None of the values below was calculated or measured; each is a machine-learned estimate of what the named method would yield. Some random noise has been added.

For reference, the estimated HSE06 overall binding energy for the dopant-decorated vacancy Bi4V in Si (Fd-3m) (remark: all defects neutral) is 6.71 eV.
Modelling an extra H atom between lattice sites held at a vacancy whose nearest neighbours include one Te in silicon with estimated HSE06, one finds that the attachment energy (one extra neutral interstitial joining a neutral cluster, positive if bound) is 2.6 eV.
Estimated r2SCAN relaxed work of separation (cost per unit area of detaching the film, with the impurity on the more favourable face) for the Ni(001)/TiO2-ended BaTiO3(001) (cubic perovskite structure) boundary decorated with 5.0 atoms/nm² of C (remark: not checked against measurements): about 1.1 J/m2.
Property: interfacial segregation energy (energy at the preferred interface site, taking the semiconductor interior as zero); system: the Os/Si(001) heterointerface hosting an interstitial O atom (remark: an idealized interface); estimated r2SCAN value: -1.2 eV.
As for Al substituting for Si at the interface that Si(001) forms with TaNi3 (remark: an idealized interface), the segregation energy (dopant energy at the best interface site minus that inside the semiconductor) with estimated r2SCAN comes out at -1.0 eV.
The relaxed work of separation for Al-ended Ti2AlN(0001) (211 MAX structure) covered first with 3/4 ML of F and then with TiAl(101) (remark: not checked against measurements), according to estimated r2SCAN, is about 0.3 J/m².
The estimated r2SCAN+rVV10 functional places the impurity-modified work of separation for an overlayer of Cu(111) on fluorite-type SrF2(110) with Cl at an areal density of 2.1 nm^-2 at the buried interface (remark: this method failed a lab check: a work of adhesion's change between two substrates) at 0.5 J/m2.
Using estimated HSE06, we find that the neutral-state binding energy for a pair of adjacent defects in α-quartz SiO2 comprising the Se_O substitutional defect and Bi at a site normally held by O is -0.1 eV.
In estimated r2SCAN, the solute segregation energy (energy with the dopant at its preferred interface site less that with it in the semiconductor) associated with substitutional C on the Si site located at the Si(001)/TaAl3 boundary (remark: an idealized interface) is -0.1 eV.
Applied to C at an interstitial site at an interface site in the Ti3Cu4 (relaxed from COD 1525233)/Ge(001) stack (remark: an idealized interface), estimated r2SCAN gives the energy of segregation (dopant at the optimal interface site minus dopant in the semiconductor) as -4.84 eV.
In the case of the As_Si substitutional defect at the buried interface of VGe2-covered SiGe(110) (remark: an idealized interface), the interface segregation energy from estimated r2SCAN is -1.22 eV.
In the case of a pair of adjacent defects in monolayer MoTe2 comprising a single Zn adatom and a single Pd atom replacing Te (remark: all defects neutral), the binding energy from estimated HSE06 is 1.7 eV.
